Calculated results with some random noise added

crystal & symmetry & system & theory & remark & result \\
\hline
monoclinic ZrO2 & P21/c & one F atom in an interstitial position and one F atom in an interstitial position on neighbouring sites & approximate HSE06 & the host may rearrange around F_i–F_i(0); F_i(+1) can rearrange into a lower defect; F_i can rearrange into a lower defect & binding energy (positive if they attract) (Fermi level at the host's own trapped hole's level) 1.15 eV \\
2H-MoS2 & - & O on S's site next to a vacancy of S & approximate HSE06 & - & binding energy, neutral complex from neutral partners 0.1 eV \\
HfSiO4 & I41/amd & Si on Hf's site next to Si on Hf's site & approximate HSE06 & the host may rearrange around Si_Hf(+2) & binding energy of the +3 complex 1.84 eV \\
wurtzite GaN & P63mc & Ca_Ga-S_N pair & approximate HSE06 & - & binding energy when E_F lies at the valence band's top 0.12 eV \\
zinc-blende GaP & - & cadmium replacing a gallium atom next to zinc substituting for gallium & approximate HSE06 & - & binding energy associated with Cd_Ga(-1) + Zn_Ga(-1) → Cd_Ga–Zn_Ga(-2) -0.1 eV \\
hexagonal GeO2 & - & Al in place of one Ge atom paired with Al substituting for Ge & approximate HSE06 & the host may rearrange around Al_Ge–Al_Ge(+1); a lower state of Al_Ge–Al_Ge(+1) may be missing & binding energy with the Fermi level at the host's own trapped hole's level 1.32 eV \\
silicon & - & complex of Al on the Si site and an As_Si substitution & approximate HSE06 & - & binding energy (positive if they attract) (Fermi level at the valence band's top) 0.54 eV \\
β-Si3N4 & P63/m & nearest-neighbor pair of Hf at a Si site and Hf in place of one Si atom & approximate HSE06 & some electrons of Hf_Si–Hf_Si(-3) may be the host's own; some electrons of Hf_Si(-2) may be the host's own & binding energy for Hf_Si(-2) + Hf_Si(-1) → Hf_Si–Hf_Si(-3) -0.42 eV \\
cubic Y2O3 & - & F_O-F_O complex & approximate HSE06 & - & association energy for F_O(-1) + F_O(0) → F_O–F_O(-1) 0.53 eV \\
zinc-blende GaAs & - & B on Ga's site next to Sn on Ga's site & approximate HSE06 & - & binding energy with pair and constituents neutral -0.13 eV \\
HfZrO4 & Pc & complex of a La_Zr substitution and a W_Hf substitution, an ordered alloy & approximate HSE06 & - & binding energy in the neutral charge state 2.96 eV \\
MgO & Fm-3m & Ga_Mg substitution paired with a Ti atom occupying a Mg site & approximate HSE06 & - & Fermi-level-dependent binding energy at the valence band's top -1.01 eV \\
polar orthorhombic HfO2 & - & F on O's site next to Y on Hf's site & approximate HSE06 & - & binding energy for all-neutral constituents 5.32 eV \\
4H-SiC & - & O on C's site next to P on Si's site & approximate HSE06 & - & Fermi-level-dependent binding energy at mid-gap 0.41 eV \\
hexagonal La2O3 & - & 1NN complex of the H interstitial with a vacancy left by a missing O atom & approximate HSE06 & a level of v_O(-1) may be missing & binding energy (attraction positive) for v_O(-1) + H_i(-1) → v_O–H_i(-2) -0.17 eV \\
α-Al2O3 & - & N_O-H_i pair & approximate HSE06 & - & binding energy for N_O(+1) + H_i(+1) → N_O–H_i(+2) 0.07 eV \\